- InAs1−xSbx (x = 0.0625)/ZnxCd1−xSe (x = 0.5) heterojunction, pseudomorphic on InP(001): ML-HSE06 + SOC (remark: this method failed a lab check) barrier height for electrons going from the first layer to the second layer 0.45 eV